Provenance: each value below was estimated by a machine-learned model emulating the named method, and none was calculated or measured. Some random noise has been added.

The surrogate HSE06 prediction for the total binding energy (energy released on assembling the neutral cluster from isolated neutral defects) of a vacancy whose nearest neighbours include three Ge and one B in silicon is 1.77 eV.
When an extra Cu atom between lattice sites trapped by a vacancy whose nearest neighbours include two S in Si is treated with surrogate HSE06, the sequential binding energy (energy with which the preformed neutral cluster holds one further neutral interstitial) is 2.9 eV.
The segregation energy per dopant atom that surrogate r2SCAN assigns to the C-on-Si substitution sitting between the Ta2Co (relaxed from COD 1524529) film and the Si(111) surface (remark: an idealized interface) is -0.4 eV.
Surrogate r2SCAN puts the interface segregation energy (referenced to the dopant inside the semiconductor, negative if the best interface site attracts it) for the Tl (hcp)/Ge(111) heterointerface hosting the As_Ge substitutional defect (remark: an idealized interface) at -1.1 eV.
Within surrogate r2SCAN+rVV10, the relaxed separation energy per unit area for the Nb(110)/orthorhombic perovskite-type LaScO3(010) interface with 4.6e14 atoms/cm² of F (remark: this method failed a lab check: a work of adhesion's change between two substrates) comes to 2.1 J/m2.
For one Al atom in an interstitial position held at a single In3V defect in germanium, the attachment energy (one extra neutral interstitial joining a neutral cluster, positive if bound) at the surrogate HSE06 level of theory is 2.4 eV.
The surrogate r2SCAN value of the interfacial segregation energy (energy at the preferred interface site, taking the semiconductor interior as zero) for P substituting for Si at the boundary between Si(110) and a film of Pd2Ga (remark: an idealized interface) is about -1.27 eV.
With surrogate r2SCAN, the interface segregation energy (lowest-energy interface site minus semiconductor bulk site) for interstitial Ag in the interfacial region of Hf3Si2 (U3Si2 type)/Si(111) (remark: an idealized interface) is -2.3 eV.
Within the surrogate HSE06 approximation, the neutral complex binding energy for an empty O lattice site and C on the Sr sublattice in adjacent positions in the SrTiO3 (I4/mcm) lattice takes the value 0.82 eV.
The surrogate HSE06 functional places the pair stabilization energy (energy saved by combining two neutral defects into a neutral complex) for an interstitial B atom and a single Sb atom replacing O on neighbouring sites in hexagonal La2O3 at 4.7 eV.
In surrogate HSE06, the pair dissociation energy (energy needed to split the neutral pair into isolated neutral defects) associated with the first-neighbour pair formed by an extra F atom between lattice sites and a single Pd atom replacing Sr in tetragonal SrTiO3 is about 3.7 eV.
